- Y3CSb in P4/mbm, (201) surface: ML-r2SCAN DFT-r2SCAN adsorption energy of atomic nitrogen -2.45 eV
- Zr3In4Co3SbAs6 in R3, (21-31) surface: an ML model of the study of adsorption in HSE06+D4 (starting from r2SCAN+rVV10's structures) ΔE_ads of O (HSE06-D4) -0.58 eV